Estimated by a model fitted to DFT

Calculations on the Mn_i defect with one La atom in place of a host Hf atom as its nearest neighbour in monoclinic HfO2 with estimated HSE06 yield an energy gain upon La_Hf(-1) + Mn_i(+2) → La_Hf–Mn_i(+1) of 0.8 eV.